- Sr3Mg2Cu2Sb4 (space group P-3m1): ML-r²SCAN and r²SCAN+rVV10 electronic polarisability 54.3 Å³ per formula unit